A fitted model's guesses (not calculations):

[ML-r2SCAN with HSE06 band edges] Ca4HoO(BO3)3 in Cm, B vacancy (remark: further charges may be stable; 4f levels left out): acceptor ionization energy (0/-) = 2.29 eV
[ML-r2SCAN with HSE06 band edges] TaCuO₂ in R3̄m, rhombohedral, Oᵢ center (remark: further charges may be stable): acceptor ionization energy (0/-) = 0.78 eV
[ML-r2SCAN with HSE06 band edges] WBaTeO₅F₂ in P2₁/c, monoclinic, N_O center (remark: further charges may be stable): acceptor ionization energy (0/-) = 1.66 eV
[ML-HSE] HgNa₂SiS₄ in Fddd, orthorhombic, S_Si center (remark: further charges may be stable): acceptor ionization energy (0/-) = 1.94 eV
[ML-DD-RSH-CAM] LiAlGa2Hg2Se7 in P1, Li vacancy (remark: further charges may be stable): acceptor ionization energy (0/-) = 0.37 eV
[ML-r2SCAN with HSE06 band edges] ZnAg₂SiSe₄ in I4̄, tetragonal, Co_Zn center (remark: further charges may be stable): acceptor ionization energy (0/-) = 1.85 eV
[ML-r2SCAN+rVV10 with HSE06 band edges] YSr₂KTe₄ in Cmmm, orthorhombic, Sr_Y center (remark: further charges may be stable): acceptor ionization energy (0/-) = 0.14 eV
[ML-DD-RSH-CAM] MgTe2O5 in Pbcn, Sb on Te's site (remark: further charges may be stable): acceptor ionization energy (0/-) = 1.11 eV
[ML-r2SCAN with HSE06 band edges] 4M-yttrium fluoroselenide, S_F center (remark: further charges may be stable): acceptor ionization energy (0/-) = 0.89 eV
[ML-HSE] ordered AgAlSe₀.₅S₁.₅ in C2, monoclinic, F_S center (remark: further charges may be stable): acceptor ionization energy (0/-) = 2.20 eV
[ML-r2SCAN with HSE06 band edges] Ir₂GaBiS₆ in P2₁/m, monoclinic, Mg_Ga center (remark: further charges may be stable): acceptor ionization energy (0/-) = 0.05 eV
[ML-r2SCAN with HSE06 band edges] silicon disulfide (SiS₂) in I4̄2d, tetragonal, F_S center (remark: further charges may be stable): acceptor ionization energy (0/-) = 2.92 eV
[ML-r2SCAN with HSE06 band edges] strontium orthostannate (Sr₂SnO₄) in I4/mmm, tetragonal, W_Sn center (remark: further charges may be stable): acceptor ionization energy (0/-) = 4.30 eV
[ML-r2SCAN+rVV10 with HSE06 band edges] InAsS₄ in I4̄, tetragonal, Mo_As center (remark: further charges may be stable): acceptor ionization energy (0/-) = 2.41 eV
[ML-DD-RSH-CAM] UMg₃N₄ in Pmn2₁, orthorhombic, Co_Mg center (remark: further charges may be stable): acceptor ionization energy (0/-) = 3.40 eV
[ML-r2SCAN with HSE06 band edges] lanthanum hafnate (La₂Hf₂O₇) in Fd3̄m, cubic, N_O center (remark: further charges may be stable): acceptor ionization energy (0/-) = 1.90 eV